Within ML-r2SCAN with HSE06's shift, amorphous 84.8SiO2–6Al2O3–2.7B2O3–6.5MgO (mol%) (remark: a learned potential made the glass; this method failed a lab check) is found to have an estimated optical band gap (Tauc) of 7.15 eV.
Within ML-HSE06 + SOC, the junction between Ge and In0.25Al0.75As0.3125P0.6875 (substrate: GaAs(110)) (remark: this method failed a lab check) is found to have a valence band offset (Ge relative to In0.25Al0.75As0.3125P0.6875) of 1.33 eV.
Within ML-RPBE, a (120) slab of orthorhombic Ba2 Nb1 O9 P2 [Pnma, #62] is found to have a RPBE-calculated nitrogen adsorption energy ΔE_N* of 0.01 eV.
Within ML-r2SCAN+rVV10, monoclinic Cu3 S2 Te2 [C2/m, #12] is found to have an estimated E_gap of 0.00 eV.
the junction between Al0.5625In0.4375As and In0.125Al0.875As0.4375P0.5625 (substrate: GaAs(110)) was studied in ML-HSE06 + SOC (remark: this method failed a lab check), where its valence band offset (In0.4375Al0.5625As relative to In0.125Al0.875As0.4375P0.5625) equals 0.60 eV.
Within ML-r²SCAN, a (201) slab of monoclinic Ge1 La3 Ni3 [C2/m, #12] is found to have a surface energy γ of 0.86 J/m².
Within ML-r2SCAN+U, cubic Cr4 Hf3 O16 Sr2 Ti3 [Im-3, #204] is found to have an estimated E_gap of 0.29 eV.
orthorhombic Al7 Ba6 O4 Sb2 [Pmmn, #59] was studied in ML-r2SCAN+rVV10, where its ΔEf equals -1.62 eV atom⁻¹.
Within ML-r²SCAN, a (103) slab of tetragonal P2 Ti1 [I4/mmm, #139] is found to have an E_ads of OH (r2SCAN) of -1.11 eV.
A (103) slab of tetragonal Ge2 Pr1 Si2 [I4/mmm, #139] was studied in ML-RPBE, where its RPBE-calculated hydrogen adsorption energy ΔE_H* equals 0.02 eV.
Na2Ca12Zn13Pt2 [Pmmn] was studied in ML-r²SCAN, where its Drude plasma frequency equals 2.86 eV.
amorphous Zn47Si22In19Mo12 oxide was studied in ML-r²SCAN (remark: a learned potential made the glass), where its low-frequency dielectric constant equals 11.6.